Estimates, from a fitted model

Columns: ML-estimated mean atomic volume [Å³]; ML-estimated coefficient of linear thermal expansion [10⁻⁶/K]
BF₂ORb 15.58 30.5
BiNbRh 19.90 10.0
Rb3FeSI10 41.3 33.7
BKMgN₃ 15.03 17.8
FeHLi₅O₄ 9.44 17.3
Li2HfSi2O7 11.27 7.9
CeCrMoO₆ 12.59 9.0
MgS₄W₃ 17.71 10.4
Ca3HfN 25.3 14.3
Sc3ZnB 18.26 9.7
Rb0.7Cs0.3I 49.1 45.0
Cu0.135Li0.045HfSe2 24.1 10.6
Cs₃Nd₃P₄S₁₆ 27.1 19.2
AlCoH₅ 7.74 16.8
Sr5Ag8OF17 15.60 21.5
AgBa₂Br₂KO₂ 25.8 20.5